monoclinic PbTi3O7(101) deposited on cubic Tl2PtCl6(111) by ML-r2SCAN+rVV10 with HSE06 band edges → valence band offset (PbTi3O7 relative to Tl2PtCl6) 0.4 eV
cubic MgO(100) deposited on monoclinic ZrO2(11-1) by ML-r2SCAN+rVV10 with HSE06 band edges → valence band offset (MgO relative to ZrO2) 0.4 eV
tetragonal BaS3(001) deposited on cubic Si(110), lattice match 2 by ML-r2SCAN+rVV10 with HSE06 band edges → valence band offset (BaS3 relative to Si) -0.9 eV
rhombohedral Bi2Se3(0001) deposited on trigonal Mg3Sb2(01-11), lattice match 3 by ML-r2SCAN+rVV10 with HSE06 band edges → valence band offset (Bi2Se3 relative to Mg3Sb2) -1.3 eV
orthorhombic Zn2SnO4(100) [spinel (110)] deposited on orthorhombic YAlO3(100), lattice match 2 by ML-r2SCAN+rVV10 with HSE06 band edges → valence band offset (Zn2SnO4 relative to YAlO3) 1.0 eV
cubic PtAs2(100) deposited on CuNiS2(10-10) (P63/mmc) by ML-r2SCAN+rVV10 with HSE06 band edges → valence band offset (PtAs2 relative to CuNiS2) 0.3 eV
rhombohedral YOF(0001) deposited on cubic LiZnN(100), lattice match 3 by ML-r2SCAN+rVV10 with HSE06 band edges → valence band offset (YOF relative to LiZnN) -3.8 eV
Fm-3m SrO(100) on P63/m Sr3GaN3(0001) by ML-r2SCAN+rVV10 with HSE06 band edges → valence band offset (SrO relative to Sr3GaN3) -1.5 eV
cubic BaF2(111) deposited on InSe(0001) (P-6m2) by ML-r2SCAN+rVV10 with HSE06 band edges → valence band offset (BaF2 relative to InSe) -3.4 eV
orthorhombic NaAlF4(010) deposited on tetragonal CuBSe2(110) by ML-r2SCAN+rVV10 with HSE06 band edges → valence band offset (NaAlF4 relative to CuBSe2) -4.1 eV
orthorhombic ZrO2(210) deposited on orthorhombic SiB3(110) by ML-r2SCAN+rVV10 with HSE06 band edges → valence band offset (ZrO2 relative to SiB3) -3.3 eV
hexagonal CdS(10-10) deposited on trigonal BiPO4(0001) by ML-r2SCAN+rVV10 with HSE06 band edges → valence band offset (CdS relative to BiPO4) 1.4 eV
Fm-3m CaTe(100) on I4/mmm Sr3Ti2O7(001) by ML-r2SCAN+rVV10 with HSE06 band edges → valence band offset (CaTe relative to Sr3Ti2O7) 2.2 eV
Pm-3m SrTiO3(100) on Pnma BeAl2O4(010) by ML-r2SCAN+rVV10 with HSE06 band edges → valence band offset (SrTiO3 relative to BeAl2O4) 1.2 eV
tetragonal Ba2ZrS4(110) deposited on trigonal CaMg2Bi2(0001) by ML-r2SCAN+rVV10 with HSE06 band edges → valence band offset (Ba2ZrS4 relative to CaMg2Bi2) -2.3 eV
tetragonal BaS3(101) deposited on tetragonal GeO2(101) by ML-r2SCAN+rVV10 with HSE06 band edges → valence band offset (BaS3 relative to GeO2) 2.4 eV
orthorhombic BaCu2S2(100) deposited on cubic InP(110) by ML-r2SCAN+rVV10 with HSE06 band edges → valence band offset (BaCu2S2 relative to InP) 0.2 eV
cubic MgO(100) deposited on tetragonal NiF2(110) by ML-r2SCAN+rVV10 with HSE06 band edges → valence band offset (MgO relative to NiF2) 1.4 eV
orthorhombic Bi2S3(100) deposited on hexagonal InN(11-20) by ML-r2SCAN+rVV10 with HSE06 band edges → valence band offset (Bi2S3 relative to InN) 0.0 eV
monoclinic Bi2O3(11-1) deposited on cubic SrTiO3(110) by ML-r2SCAN+rVV10 with HSE06 band edges → valence band offset (Bi2O3 relative to SrTiO3) 0.9 eV
F-43m InP(100) on I41/a CaMoO4(001) by ML-r2SCAN+rVV10 with HSE06 band edges → valence band offset (InP relative to CaMoO4) 3.8 eV
orthorhombic CdP2(100) deposited on orthorhombic BiGaO3(001), lattice match 2 by ML-r2SCAN+rVV10 with HSE06 band edges → valence band offset (CdP2 relative to BiGaO3) 1.7 eV
cubic GaAs(110) deposited on orthorhombic Ag5SbS4(110) by ML-r2SCAN+rVV10 with HSE06 band edges → valence band offset (GaAs relative to Ag5SbS4) 0.7 eV
rhombohedral Bi2Se3(0001) deposited on tetragonal LuVO4(100) by ML-r2SCAN+rVV10 with HSE06 band edges → valence band offset (Bi2Se3 relative to LuVO4) 2.7 eV